Machine-learning estimates, not calculations

Q: What does ML-predicted r²SCAN+rVV10 give for the Zn(0001)/rock salt-type LiCl(110) interface (remark: this method failed a lab check: a work of adhesion's change between two substrates)?
A: The work of separation is 0.3 J/m².

Task: estimate the ML-predicted r²SCAN+rVV10 result for A15 W(100) with a ThNi2(0001) overlayer.
Answer: work of separation 5.3 J/m²

Q: What does ML-predicted r²SCAN+rVV10 give for Si3Ge(112) [diamond structure (110)] with a LaMg3(100) overlayer (remark: this method failed a lab check: work of separation)?
A: The work of separation is 2.5 J/m².

Q: What does ML-predicted r²SCAN+rVV10 give for Pm-3m MgAu(110) on I4/mcm CuAl2(211)?
A: The work of separation is 2 J/m².

Q: What does ML-predicted r²SCAN+rVV10 give for orthorhombic BiVO4(010) with a t-HfO2(100) overlayer?
A: The work of separation is 1.2 J/m².

Q: What does ML-predicted r²SCAN+rVV10 give for the Pd(111)/Al-terminated 312 MAX-type Ti3AlC2(0001) interface (remark: this method has passed no lab check, and failed one on pairs that react)?
A: The work of separation is 4.7 J/m².

Task: estimate the ML-predicted r²SCAN+rVV10 result for RbN3(001) with a PtSe2(0001) overlayer (remark: this method failed a lab check: work of separation).
Answer: work of separation 0.2 J/m²

Task: estimate the ML-predicted r²SCAN+rVV10 result for Pd(100) with a Cd(0001) overlayer.
Answer: work of separation 3.1 J/m²